Li6InFeH4S4 (P-1) by ML-DFT-r2SCAN -> largest spin moment within a sphere 3.2 μB
Bi1 Cu1 Pd1 S3 (P212121), Pd-on-Bi antisite defect (Pd_{Bi}) by ML-DFT-HSE06 (remark: further charges may be stable) -> transition level below conduction band (+1/0) 1.0 eV
Ca2CdI6 (R-3m) by ML-r2SCAN+rVV10 shifted to the HSE06 gap -> onset of direct absorption at 1 per μm 3.5 eV
Pm-3m Ti3InN(100) on Fm-3m Au(111) by ML-r2SCAN+rVV10 -> contact potential -1.6 eV
Br2 Cs1 (Pnna) by ML-r2SCAN+rVV10 -> Debye temperature of the mean phonon frequency 144 K
Ba6 Bi8 Pd9 Sn4 (Cm) by ML-DFT-r2SCAN -> density 8.6 g/cm³
Au1 Ge1 Zr1 (P21/m) by ML-DFT-r2SCAN -> states at the Fermi level 0.42 per eV per atom
Mg3 Ni5 Ru2 Ti1 (P1) by ML-DFT-r2SCAN -> volume 13 Å³/atom
Mn1 Ni1 Te2 (P-4m2) by ML-r2SCAN+rVV10 -> lead of parallel spins over the best other order -10 meV per magnetic atom
Al1 Ir1 Mn1 Ni10 (P-31m) by ML-DFT-r2SCAN (remark: probably metallic, and in good metals electrons carry most of the heat) -> minimum lattice thermal conductivity 1.3 W/(m K)
Al1 In2 Mn1 S6 (Pmna) by ML-r2SCAN with spin–orbit coupling -> valence spin splitting coefficient α 0.000 eV Å
Cu1 F12 Hf2 Mg1 (P-1) by ML-DFT-r2SCAN -> mean field temperature 2.0 K